Machine-learning estimates, not calculations

| compound | functional | remark | result |
|---|---|---|---|
| WB₂(0001)/Sb₂S₃(100) | ML-predicted r2SCAN+rVV10 | this method failed a lab check: work of separation | work of separation per unit area 2.76 J/m² |
| Ir₄Si₅(001)/SrMg₂Bi₂(101̄1) | ML-predicted r2SCAN+rVV10 | this method failed a lab check: work of separation | work of separation per unit area 1.25 J/m² |
| RbCaF₃(100)/P(010) | ML-predicted r2SCAN+rVV10 | - | work of separation per unit area 0.36 J/m² |
| β-W(100)/MgCu₂(100) | ML-predicted r2SCAN+rVV10 | - | work of separation per unit area 4.48 J/m² |
| Ti₃InN(100)/BaSnO₃(110) | ML-predicted r2SCAN+rVV10 | this method failed a lab check: work of separation | work of separation per unit area 3.42 J/m² |
| P-3m1 ThCu2P2(0001) on R-3m Bi2Te3(0001) | ML-predicted r2SCAN+rVV10 | - | work of separation per unit area 0.57 J/m² |
| Os(0001) on MgCO3(10−14) (calcite structure) | ML-predicted r2SCAN+rVV10 | this method failed a lab check: a work of adhesion's change between two substrates | interface separation energy 0.65 J/m² |
| LaYO₃(001)/KDyS₂(101̄4) | ML-predicted r2SCAN+rVV10 | - | work of separation per unit area 1.03 J/m² |